Surrogate-model predictions

[estimated r2SCAN+rVV10] Im-3m Mo(110)/Fm-3m YB12(110) interface: work of separation = 5.18 J/m²
[estimated r2SCAN+rVV10] Fm-3m K2S(110)/Fm-3m AgBr(100) interface: work of separation = 0.78 J/m²
[estimated r2SCAN+rVV10] P4/nmm SrHCl(001)/Cmme Pb2OClF(010) interface: work of separation = 0.33 J/m²
[estimated r2SCAN+rVV10] Fm-3m HoS(100)/P63/m Si3N4(10-10) interface (remark: this method failed a lab check: work of separation): work of separation = 2.08 J/m²
[estimated r2SCAN+rVV10] Fm-3m Ir(110)/Cmcm ZrSi2(021) interface: work of separation = 5.07 J/m²
[estimated r2SCAN+rVV10] Pnma SrNbO3(010)/F-43m ZnSe(100) interface (remark: this method failed a lab check: work of separation): work of separation = 1.41 J/m²
[estimated r2SCAN+rVV10] P6222 TaGe2(0001) on R-3 ZnSnF6(01-12) (remark: this method failed a lab check: work of separation): work of separation = 1.02 J/m²
[estimated r2SCAN+rVV10] Fm-3m TiC(100)/Pm-3m ScPt(111) interface: work of separation = 2.34 J/m²
[estimated r2SCAN+rVV10] P4/nmm TmOI(001)/C2/m Ga2O3(100) interface: work of separation = 0.27 J/m²
[estimated r2SCAN+rVV10] Cmcm YSi(001)/Fm-3m LaH2(111) interface: work of separation = 1.37 J/m²
[estimated r2SCAN+rVV10] R-3m PdCoO2(0001)/P4132 Nb3Al2C(100) interface: work of separation = 5.09 J/m²
[estimated r2SCAN+rVV10] C2/m TaTe2(20-1) on C2/m Ni3Sn4(100): work of separation = 1.41 J/m²
[estimated r2SCAN+rVV10] Pm-3m TiRu(100)/Fm-3m Ca(100) interface: work of separation = 2.46 J/m²
[estimated r2SCAN+rVV10] I4/mmm WSi2(001)/Im-3m Na(100) interface: work of separation = 1.54 J/m²
[estimated r2SCAN+rVV10] Al3Sc(111)/HfGeO4(001) (remark: this method failed a lab check: a work of adhesion's change between two substrates): work of separation = 1.49 J/m²
[estimated r2SCAN+rVV10] P63/m Nb3S4(10-10) on F-43m GaAs(110) (remark: this method failed a lab check: work of separation): work of separation = 1.14 J/m²